# Properties predicted by machine learning for known or invented materials (not first-principles results)

GaAs0.5625P0.4375/GaAs0.5Sb0.5 on InP(001); ML-HSE06+SOC (remark: this method failed a lab check); valence band step from GaAs₀.₅Sb₀.₅ to GaAs₀.₅₆₂₅P₀.₄₃₇₅ -0.29 eV